In place of calculations or measurements, all entries below give a machine-learned model's estimate of what the named method would yield. Some random noise has been added.

For the H_{Te}–Se_{Te} center in cadmium telluride, the binding energy (positive if they attract) (between neutral defects) at the ML-predicted HSE level of theory is 0.0 eV.
For Ga on the Si sublattice at the buried interface of Y₂Au-covered Si(100) (remark: an idealized interface), the interface segregation energy (lowest-energy interface site minus semiconductor bulk site) expected from ML-predicted r²SCAN is -1.0 eV.
For the complex formed by Ge-site Na and Si-site Pd (NaGe–PdSi) in zinc-blende Si0.5Ge0.5 (an ordered alloy), the Eb (energy released on pairing) for neutral pair from neutral constituents at the ML-predicted HSE level of theory is about 2.0 eV.
For reference, the ML-predicted HSE binding energy (positive if they attract) (between neutral defects) for F on C's site next to N on C's site in C (Fd-3m) is 5.0 eV.
The entry for an interstitial Pd atom trapped by the dopant-decorated vacancy PV in diamond cubic Si (Fd-3m) (remark: all defects neutral) records the ML-predicted HSE incremental interstitial binding energy as 4.1 eV.
We report the ML-predicted r2SCAN+rVV10 impurity-modified work of separation for CuAu(101) in contact with rutile-type SnO₂(101) across an interface containing H at a dose of 4.4e14 cm^-2 (remark: this method failed a lab check: a work of adhesion's change between two substrates) as 1.0 J/m^2.
